Rough figures, taken from calculations and perturbed at random.

The approximate DFT-HSE06 value of the metastable (2-/3-) charge transition level above the VBM for the C–C complex (C_Al–C_Al) in alpha-Al2O3 is 6.44 eV.
Q: What is the approximate DFT-r2SCAN relative energy when substituting for Ge in the bulk-like region of Ge (main interface site = 0) for substitutional Bi on Ge or Si sites at the Ge/Si(110) interface (1.59×10¹⁴/cm²)? A: 0.0 eV.
For interstitial He (He_i) diffusion in fcc Au (remark: The final single points moved r2SCAN's barrier by -0.08 eV, so it depends on the k-points, or on which electronic state a run finds), approximate DFT-r2SCAN gives the migration barrier in all three dimensions as about 0.36 eV.
For a bilayer with BiOCl on top of WSeS (remark: this method failed a lab check: barrier for holes), the VBO (WSeS − BiOCl) expected from approximate r²SCAN+rVV10 with HSE06 band edges is 2.56 eV.
As for Al- or Ga-site Si at the Al0.5Ga0.5As-on-GaAs(001) interface (1.56×10¹⁴/cm²), the partition energy in Al0.5Ga0.5As relative to GaAs with approximate DFT-HSE06 comes out at about 0.0 eV.
In the approximate r²SCAN+rVV10 description of 2L-ZnIn2S4 (SG 186) (remark: this method failed a lab check: work of separation), the ideal work of separation is 0.5 J m-2.
We consider Ga- or In-site Sn at the In0.5Ga0.5As-on-InP(001) interface (0.72×10¹⁴/cm²), for which the approximate DFT-r2SCAN energy to transfer the dopant from the InP interior to the interface is about -0.20 eV.
Approximate HSE06 + spin-orbit coupling | sulfur in place of germanium at site 3, coordinated to 4 Ti and 2 Si, inside the amorphous Ti0.33(Si,Ge)0.67 layer contacting the Si0.5Ge0.5 substrate (sample 3) | change in electron barrier height (ΔΦ_B,n) | 0.41 eV
Approximate DFT-HSE06 predicts the metastable (2-/3-) charge transition level above the VBM for N on O's site next to a vacancy of Ga in InGaZnO4 (P2/m, an ordered alloy) to be 2.20 eV.
